Estimates, from a fitted model

For each compound: ML-estimated bandgap [eV]; ML-estimated characteristic Debye temperature [kelvin]; ML-estimated ΔH_f [eV/atom]; ML-estimated bulk modulus K [GPa]; ML-estimated atomic volume Ω [Å³]
Lu0.54Ho0.46VO4 is 3.7, 409, -3.15, 140, 13.08
Rb3Ta2AsSe11 is 1.5, 151, -0.80, 18.2, 29.1
Fe2Zn3Br2O5 is 2.2, 299, -1.55, 63, 15.78
Na0.8Li0.2CoO2 (R-3m, rhombohedral) is 1.8, 602, -1.62, 153, 9.36
LiTa3Sb4O12 is 3.4, 319, -2.24, 62, 14.70
TlSe0.8AsO1.2 is 1.8, 156, -0.76, 23.7, 22.5
GaAlSnO4 is 3.6, 382, -2.41, 71, 13.87
InB4N5 is 4.0, 818, -0.88, 201, 8.87
Ba3Cd1.5Zn0.5As4 is 0.53, 221, -0.96, 44.3, 29.1
Dy0.55Y0.45H3 is 2.5, 451, -0.64, 81, 9.70
KCd0.92Zn0.08B3O6 is 4.0, 357, -2.42, 39.2, 12.56
LaCuGeS4 is 2.5, 284, -1.21, 51, 21.9
ZnY2S4 (Fd-3m) is 2.5, 314, -1.97, 74, 23.4
Nb0.99Ta0.01O2 is 0.66, 591, -2.77, 232, 11.66
V2EuBO8 (I41/amd, tetragonal) is 3.1, 434, -2.82, 115, 12.43
GdY2O4Cl is 5.3, 374, -3.71, 102, 16.40